Properties predicted by machine learning for known or invented materials (not simulated directly).

Formula  Space group  Method  Predicted band gap [eV]
SnPd2Se4S2  Pmn21  ML-r2SCAN+D4  0.00
Ba₄S₃  R-3m, #166  ML-r²SCAN  0.00
Mg₇Pd₂Ru₂  C2/m, #12  ML-r²SCAN  0.00
Al₄GaY  Immm, #71  ML-r²SCAN  0.00
CuNi₃O₁₂Ti₄  Pm-3m, #221  ML-r²SCAN  0.00
Sc₉Se₂  Cmc2₁, #36  ML-r2SCAN+rVV10  0.00
Li3TaO4  I-43m  ML-r2SCAN+rVV10  5.09
Ba(OH)F  R3m  ML-r2SCAN+D4  5.12